Estimated by a model fitted to DFT

* CsCl-type YbIn(110)/fcc Pb(100) interface: ML-estimated r2SCAN+rVV10 work of separation 1.23 J/m²
* TaN(101̄1) (P6̄2m)/B2 VTc(100) interface: ML-estimated r2SCAN+rVV10 work of separation 4.78 J/m²
* hexagonal Pm(0001)/orthorhombic LaCrO₃(100) interface: ML-estimated r2SCAN+rVV10 (remark: this method failed a lab check: work of separation) work of separation 2.45 J/m²
* orthorhombic NiGe(101)/cubic ZrMo₂(110) interface: ML-estimated r2SCAN+rVV10 work of separation 4.2 J/m²
* Fdd2 Y3Ge5(011) on I4/mmm TaNi2(001): ML-estimated r2SCAN+rVV10 work of separation 3.4 J/m²
* hexagonal CuS(0001)/orthorhombic Ru₂Si(001) interface: ML-estimated r2SCAN+rVV10 work of separation 2.39 J/m²
* cubic KZnF₃(110)/tetragonal BaZrN₂(001) interface: ML-estimated r2SCAN+rVV10 work of separation 0.69 J/m²
* hexagonal TaSi₂(101̄0)/cubic MgPd(100) interface: ML-estimated r2SCAN+rVV10 work of separation 3.54 J/m²
* Cu(111) on Re-ended ReB2(0001) (rhenium diboride structure): ML-estimated r2SCAN+rVV10 (remark: this method has passed no lab check, and failed one on pairs that react) work of separation 4.06 J/m²
* Ce(111) coating on Ca-terminated CaTiO₃(010): ML-estimated r2SCAN+rVV10 (remark: this method failed a lab check: a work of adhesion's change between two substrates) work of separation 1.57 J/m²
* Pm-3m LuPd(100) on Fm-3m Na2O(111): ML-estimated r2SCAN+rVV10 (remark: this method failed a lab check: work of separation) work of separation 1.14 J/m²
* P6322 Ni3N(10-11) on F-43m BeTe(100): ML-estimated r2SCAN+rVV10 (remark: this method failed a lab check: work of separation) work of separation 2.63 J/m²
* tetragonal SnO₂(110)/half-Heusler YPtSb(110) interface: ML-estimated r2SCAN+rVV10 work of separation 2.01 J/m²
* tetragonal Pd₄S(100)/monoclinic HfSe₃(001) interface: ML-estimated r2SCAN+rVV10 (remark: this method failed a lab check: work of separation) work of separation 1.34 J/m²
* cubic MgPd(110)/tetragonal BaTiO₃(100) interface: ML-estimated r2SCAN+rVV10 (remark: this method failed a lab check: work of separation) work of separation 1.35 J/m²
* cubic ScPd₃(100)/body-centered tetragonal In(101) interface: ML-estimated r2SCAN+rVV10 work of separation 2.94 J/m²
* L12 HfIr₃(110)/cubic LaRh₂(111) interface: ML-estimated r2SCAN+rVV10 work of separation 3.9 J/m²
* cubic PbS(110)/spinel ZnAl₂S₄(110) interface: ML-estimated r2SCAN+rVV10 work of separation 0.63 J/m²
* trigonal TiTe₂(0001)/cubic CdTe(100) interface: ML-estimated r2SCAN+rVV10 (remark: this method failed a lab check: work of separation) work of separation 0.27 J/m²
* cubic DyH₂(111)/orthorhombic LaAsTe(101) interface: ML-estimated r2SCAN+rVV10 (remark: this method failed a lab check: work of separation) work of separation 0.88 J/m²
* cubic NaBr(110)/tetragonal Bi₂O₂Se(103) interface: ML-estimated r2SCAN+rVV10 work of separation 0.39 J/m²
* hexagonal La(0001)/orthorhombic V₂B₃(111) interface: ML-estimated r2SCAN+rVV10 work of separation 3.13 J/m²
* Na(110) coating on tetragonal zirconia-structured ZrO₂(001): ML-estimated r2SCAN+rVV10 (remark: this method failed a lab check: a work of adhesion's change between two substrates) work of separation 0.75 J/m²
* hexagonal Ti₂AlC(0001)/cubic AlP(110) interface: ML-estimated r2SCAN+rVV10 (remark: this method failed a lab check: work of separation) work of separation 3.1 J/m²